Learned estimates of DFT results for real and hypothetical materials (not calculations).

| Crystal | Theory | Remark | Mass density [g cm⁻³] |
|---|---|---|---|
| amorphous Ge<sub>46</sub>In<sub>23</sub>Te<sub>31</sub> | ML-r2SCAN+rVV10 | a learned potential made the glass | 5.8 |
| amorphous La<sub>0.44</sub>Sn<sub>0.4</sub>Hf<sub>0.16</sub>O<sub>x</sub>N<sub>y</sub> (N/(N+O) = 0.3) | ML-r2SCAN+rVV10 | a learned potential made the glass | 6.9 |
| amorphous Se75Zn12Al9Si4 oxide | ML-r2SCAN+rVV10 | a learned potential made the glass | 4.1 |
| amorphous Zr<sub>0.5</sub>Y<sub>0.2</sub>Al<sub>0.17</sub>W<sub>0.13</sub>O<sub>1.945</sub> | ML-r2SCAN+rVV10 | a learned potential made the glass | 5.4 |
| amorphous Zr<sub>0.89</sub>Sn<sub>0.07</sub>Si<sub>0.04</sub>O<sub>2</sub> | ML-r2SCAN+rVV10 | a learned potential made the glass | 5.5 |
| amorphous La<sub>0.39</sub>Zr<sub>0.34</sub>Al<sub>0.19</sub>Nb<sub>0.08</sub>O<sub>1.75</sub> | ML-r2SCAN+rVV10 | a learned potential made the glass | 5.4 |
| amorphous Ni<sub>34</sub>P<sub>24</sub>Si<sub>8</sub>W<sub>34</sub> | ML-r²SCAN | a learned potential made the glass | 11.6 |
| amorphous Si67P33 oxynitride with 42% N | ML-r2SCAN+rVV10 | a learned potential made the glass | 2.7 |